Estimates, from a fitted model

Columns: ML-estimated enthalpy of formation [eV/atom]; ML-estimated characteristic Debye temperature [K]; ML-estimated linear thermal expansion coefficient [10⁻⁶/K]
MnPb9O20 | -1.04 300 5.5
NaTlTe2 | -0.52 130 26.8
LaB | -0.38 300 7.4
Au2Sn | -0.12 160 19.2
Zn3CdSe3S | -0.86 250 7.5
Cr2CdTe4 | -0.45 190 8.4
ZrAg3 | -0.10 250 14.0
K2La2H2O5 | -2.51 310 16.0